| Compound | Symmetry | Functional | Absorption cross section per unit volume of a small sphere in water from 400 to 700 nm [μm²/μm³] |
|---|---|---|---|
| YCa2Fe6 | P6/mmm | ML-r²SCAN | 17.6 |
| Ca5CeZn8CuPd6 | C2/m | ML-r²SCAN | 27.5 |
| Sc6GaBi | P4/mmm | ML-r2SCAN+rVV10 | 19.1 |
| Cu2As3Se9 | P3121 | ML-r2SCAN+rVV10 | 8.20 |
| CaAg6Mg2 | P4/mmm | ML-r²SCAN | 28.9 |
| Cu2Pt6CFe | R-3m | ML-r²SCAN | 14.7 |
| SrCu2Sn2 | P31m | ML-r²SCAN | 16.2 |
| AgSnIrS3 | Cmcm | ML-r²SCAN | 8.95 |
| TiGa2Mg | I-4m2 | ML-r²SCAN | 10.6 |
| BaRh2Ge2 | I4/mmm | ML-r²SCAN | 18.3 |
| Zn13In17 | P21/m | ML-r²SCAN | 4.38 |
| Nd3AlO | Pm-3m | ML-r²SCAN | 18.0 |
| S3Ni2Ge7 | Cmmm | ML-r²SCAN | 11.1 |
| Ca2Co7Sn4SbAu3 | Pm | ML-r²SCAN | 16.3 |
| Ni5PdSe8 | F-43m | ML-r2SCAN+rVV10 | 22.2 |
| Ti4MoCl5 | P4/mmm | ML-r²SCAN | 19.0 |